Approximate values from a learned model for materials that may not exist (not first-principles results).

[ML-DFT-r2SCAN] monoclinic O3SbY3 (space group C2/m), for T = 300 K: frequency below which phonons contribute 90% of κL = 185 cm⁻¹
[ML-DFT-r2SCAN] monoclinic GeSe2Sr (space group Pm), for T = 300 K: frequency below which phonons contribute 90% of κL = 113 cm⁻¹
[ML-r2SCAN+U] AlCo7Se8O32F8 (space group P-1), at 300 K: frequency below which phonons contribute 90% of κL = 168 cm⁻¹
[ML-DFT-r2SCAN] ThWO4(IrO3) (space group P21/c), at 300 K: frequency below which phonons contribute 90% of κL = 203 cm⁻¹
[ML-r2SCAN+rVV10] cubic GeNa8Sb4 (space group Fd-3m), for T = 300 K: frequency below which phonons contribute 90% of κL = 74.7 cm⁻¹
[ML-DFT-r2SCAN] Sr4MnO6 (space group R-3c), at 300 K: frequency below which phonons contribute 90% of κL = 195 cm⁻¹
[ML-DFT-r2SCAN] tetragonal Ca2MgO3 (space group I4/m), for T = 300 K: frequency below which phonons contribute 90% of κL = 276 cm⁻¹
[ML-DFT-r2SCAN] rhombohedral ordered Mg0.25Zn0.75GeO3 (space group R-3), for T = 300 K: frequency below which phonons contribute 90% of κL = 185 cm⁻¹
[ML-r2SCAN+rVV10] monoclinic MgRb2Se4Zn2 (space group C2/m), for T = 300 K: frequency below which phonons contribute 90% of κL = 126 cm⁻¹
[ML-r2SCAN+U+rVV10] monoclinic CrI2 (space group C2/m), for T = 300 K: frequency below which phonons contribute 90% of κL = 78 cm⁻¹
[ML-DFT-r2SCAN] triclinic LiNa3O5Te (space group P-1), for T = 300 K: frequency below which phonons contribute 90% of κL = 205 cm⁻¹
[ML-DFT-r2SCAN] cubic InLi3N2 (space group Ia-3), for T = 300 K: frequency below which phonons contribute 90% of κL = 144 cm⁻¹
[ML-DFT-r2SCAN] Ca2BeN2 (space group P21/c), at 300 K: frequency below which phonons contribute 90% of κL = 200 cm⁻¹
[ML-DFT-r2SCAN] Sr10Si3Sn2O20 (space group P21), at 300 K: frequency below which phonons contribute 90% of κL = 304 cm⁻¹
[ML-DFT-r2SCAN] Ag2BeSnS4 (space group P-42m), at 300 K: frequency below which phonons contribute 90% of κL = 158 cm⁻¹
[ML-DFT-r2SCAN] tetragonal ILa2O4Pr (space group P4/mmm), for T = 300 K: frequency below which phonons contribute 90% of κL = 323 cm⁻¹
[ML-DFT-r2SCAN] trigonal LaO6SbTi (space group P-31c), for T = 300 K: frequency below which phonons contribute 90% of κL = 214 cm⁻¹
[ML-DFT-r2SCAN] Ruddlesden–Popper KLaO4Ti, for T = 300 K: frequency below which phonons contribute 90% of κL = 360 cm⁻¹
[ML-DFT-r2SCAN] rhombohedral CdO6PdSr3 (space group R-3c), for T = 300 K: frequency below which phonons contribute 90% of κL = 170 cm⁻¹
[ML-r2SCAN+rVV10] triclinic AlCaGaO3Se (space group P1), for T = 300 K: frequency below which phonons contribute 90% of κL = 203 cm⁻¹
[ML-r2SCAN+rVV10] tetragonal ordered Ba0.5Ca0.5Te (space group P4/mmm), for T = 300 K: frequency below which phonons contribute 90% of κL = 90 cm⁻¹
[ML-DFT-r2SCAN] rhombohedral Ca3O8V2 (space group R-3m), for T = 300 K: frequency below which phonons contribute 90% of κL = 405 cm⁻¹
[ML-DFT-r2SCAN] monoclinic Mg3O14P4 (space group P2_1/c), for T = 300 K: frequency below which phonons contribute 90% of κL = 183 cm⁻¹
[ML-r2SCAN+rVV10] triclinic AlPS2Se2 (space group P1), for T = 300 K: frequency below which phonons contribute 90% of κL = 114 cm⁻¹